Machine-learning estimates, not calculations

formula; space group; system; functional; remark; result
low quartz (silica); -; C_Si–Liᵢ complex; surrogate HSE06; shallow levels aren't counted; transition level above valence band (0/-1) 5.82 eV
InGaZnO4; P2/m; B on Zn's site next to P on In's site, an ordered alloy; surrogate HSE06; -; binding energy (positive if they attract) (Fermi level at the conduction band's bottom) 0.42 eV